Estimated by a model fitted to DFT

## zinc-blende BN, substitutional Sn on the B site directly beside Ag at a site normally held by B
surrogate HSE06 results
remark: shallow levels aren't counted
position of the 0/-1 level above the VBM: 2.15 eV